Surrogate-model predictions

| Compound | Method | Remark | Work of separation [J/m²] |
|---|---|---|---|
| TaN(10-10) (P-6m2) on a TiAl(101) (P4/mmm) substrate | surrogate r²SCAN+rVV10 | - | 3.08 |
| NbB(010) (Cmcm) on a Ti4O5(100) (I4/m) substrate | surrogate r²SCAN+rVV10 | - | 3.14 |
| C2/m CoGe(110) on Fm-3m Ni(110) | surrogate r²SCAN+rVV10 | - | 3.84 |
| Sb(0001) on CaTiO3(100) (orthorhombic perovskite structure) | surrogate r²SCAN+rVV10 | this method failed a lab check: a work of adhesion's change between two substrates | 0.33 |